Machine-learning estimates, not calculations

| Formula | Functional | Work of separation [J/m²] |
|---|---|---|
| YAg(111)/YGe(010) | ML-r²SCAN+rVV10 | 2.1 |
| Sr2NBr(10-14)/LaLuO3(100) | ML-r²SCAN+rVV10 | 0.8 |